Neural-network predictions (not first-principles results):

Task: estimate the ML-r²SCAN result for monoclinic Co3Ta2O8 [C2/c, no. 15] (remark: without LO-TO splitting).
Answer: highest-frequency Γ mode without LO–TO splitting 814 cm-1

Task: estimate the ML-r2SCAN+rVV10 result for rhombohedral gallium(II) sulfide [R3m, no. 160] (remark: without LO-TO splitting).
Answer: highest-frequency Γ mode without LO–TO splitting 371 cm-1

Task: estimate the ML-r2SCANh result for CaZnGe2P4 [I-4] (remark: without LO-TO splitting).
Answer: highest-frequency Γ mode without LO–TO splitting 395 cm-1

Task: estimate the ML-r²SCAN result for monoclinic Mg5ZnO6 [C2/m, no. 12] (remark: without LO-TO splitting).
Answer: highest-frequency Γ mode without LO–TO splitting 592 cm-1

Q: What does ML-r²SCAN give for Nb2Cr2C3 [Cmcm] (remark: without LO-TO splitting)?
A: The highest-frequency Γ mode without LO–TO splitting is 745 cm-1.

Q: What does ML-r2SCAN+U give for monoclinic GaSnTaO6 [P2/c, no. 13] (remark: without LO-TO splitting)?
A: The highest-frequency Γ mode without LO–TO splitting is 823 cm-1.

Task: estimate the ML-r2SCANh result for orthorhombic niobium(V) oxide [Pmmn, no. 59] (remark: without LO-TO splitting).
Answer: highest-frequency Γ mode without LO–TO splitting 957 cm-1

Q: What does ML-r²SCAN give for tetragonal Ca7MgMn16As8P8 [I4mm, no. 107] (remark: without LO-TO splitting)?
A: The highest-frequency Γ mode without LO–TO splitting is 348 cm-1.

Q: What does ML-r²SCAN give for tetragonal CsZr2N3 [I4/mmm, no. 139] (remark: without LO-TO splitting)?
A: The highest-frequency Γ mode without LO–TO splitting is 752 cm-1.

Q: What does ML-r²SCAN give for Li2LaInSe4 [I-42m] (remark: without LO-TO splitting)?
A: The highest-frequency Γ mode without LO–TO splitting is 310 cm-1.

Task: estimate the ML-r2SCAN+rVV10 result for monoclinic GeGa2Sb3 [C2/m, no. 12] (remark: without LO-TO splitting).
Answer: highest-frequency Γ mode without LO–TO splitting 273 cm-1

Q: What does ML-r2SCAN+rVV10 give for orthorhombic Na2MgZnBi2 [Ibam, no. 72] (remark: without LO-TO splitting)?
A: The highest-frequency Γ mode without LO–TO splitting is 243 cm-1.

Task: estimate the ML-r2SCAN+rVV10 result for cubic SrCa2Se3 [Fd-3, no. 203] (remark: without LO-TO splitting).
Answer: highest-frequency Γ mode without LO–TO splitting 224 cm-1

Task: estimate the ML-r²SCAN result for monoclinic Rb2(NH3)2C2 [C2/m, no. 12] (remark: without LO-TO splitting).
Answer: highest-frequency Γ mode without LO–TO splitting 3477 cm-1

Q: What does ML-r²SCAN give for trigonal diyttrium carbide [P-3m1, no. 164] (remark: without LO-TO splitting)?
A: The highest-frequency Γ mode without LO–TO splitting is 373 cm-1.

Q: What does ML-r²SCAN give for orthorhombic AgNiF3 [Pnma, no. 62] (remark: without LO-TO splitting)?
A: The highest-frequency Γ mode without LO–TO splitting is 489 cm-1.